formula, space group, functional, result
orthorhombic Cs2 Li1 Na1 S2, No. 72, ML-r2SCAN+rVV10, energy separation between the two highest valence bands 0.02 eV
B6H12VSi3, R3m, ML-r2SCAN+rVV10, hole DOS effective mass 8 m_0
orthorhombic Pd1 Ta3, No. 63, ML-r²SCAN, electronic DOS g(E_F) 0.8 per eV per atom
monoclinic H2 K1 O4 V1, No. 13, ML-r2SCAN + spin-orbit coupling, SOC-induced spin-splitting parameter α (conduction band) 0.000 eV Å